These calculated values have been blurred a little, so none is exact

With approximate HSE06, we obtain for Mg occupying one Hf site in the first coordination shell of Si at a site normally held by Hf in HfZrO4 in Pc (an ordered alloy) (remark: the host may rearrange around Mg_Hf–Si_Hf(+1); a lower state of Mg_Hf–Si_Hf(+1) may be missing; the host may rearrange around Mg_Hf(0)) a binding energy of the complex formed via Mg_Hf(0) + Si_Hf(+1) → Mg_Hf–Si_Hf(+1) of 1.67 eV.
Calculations on one S atom in place of a host N atom adjacent to a single Ga atom replacing Al in wurtzite AlN in P63mc with approximate HSE06 yield a binding energy of the neutral pair of -0.09 eV.
Calculations on one Cd atom in place of a host Ga atom as a nearest neighbour of Si at a site normally held by Ga in wurtzite GaN in P63mc with approximate HSE06 yield a pair binding energy for a Fermi level at the conduction band's bottom of 0.7 eV.
Calculations on a complex of Hf substituting for La and Zr in place of one La atom in hexagonal La2O3 with approximate HSE06 yield a Fermi-level-dependent binding energy at mid-gap of 0.32 eV.
Calculations on Mg at a site normally held by Hf with the Sc-on-Hf substitution as its nearest neighbour in monoclinic HfO2 in P21/c with approximate HSE06 (remark: the host may rearrange around Mg_Hf–Sc_Hf(+1); the host may rearrange around Mg_Hf(+1)) yield a reaction energy gain for Mg_Hf(+1) + Sc_Hf(0) → Mg_Hf–Sc_Hf(+1) of 0.29 eV.
With approximate HSE06, we obtain for a complex of Ti in place of one Zr atom and the Zr vacancy in baddeleyite (ZrO2) (remark: the host may rearrange around Ti_Zr–v_Zr(0); Ti_Zr–v_Zr can rearrange into a lower defect; the host may rearrange around Ti_Zr(+2); the host may rearrange around v_Zr(0); v_Zr can rearrange into a lower defect) a binding energy (Fermi level at the host's own trapped hole's level) of 0.11 eV.
With approximate HSE06, we obtain for a missing O atom beside Zr at a Si site in α-quartz SiO2 a binding energy (positive if they attract) (Zr_Si(-1) + v_O(0) → Zr_Si–v_O(-1)) of 1.01 eV.
Calculations on a complex of substitutional Al on the Si sublattice and substitutional Cl on the C sublattice in 4H-SiC with approximate HSE06 yield a binding energy for E_F pinned at the conduction band's bottom of 0.68 eV.
Calculations on Li in place of one Zn atom paired with Na substituting for Zn in wurtzite ZnO with approximate HSE06 (remark: a level of Li_Zn(0) may be missing; Li_Zn probably holds its hole too weakly here; a level of Na_Zn may be missing) yield a binding energy in the neutral charge state of 0.14 eV.
Calculations on a complex of interstitial O and interstitial O in cubic Y2O3 in Ia-3 with approximate HSE06 yield a binding energy of the pair in charge state -2 of 0 eV.
With approximate HSE06, we obtain for a vacancy left by a missing N atom with an extra H atom between lattice sites as its nearest neighbour in β-Si3N4 a binding energy (positive if they attract) (v_N(+1) + H_i(+1) → v_N–H_i(+2)) of 0.25 eV.
With approximate HSE06, we obtain for a nitrogen atom occupying a tellurium site next to an extra, interstitial hydrogen atom in zinc-blende ZnTe an energy lowering upon pairing, N_Te(-1) + H_i(+1) → N_Te–H_i(0) of 2.46 eV.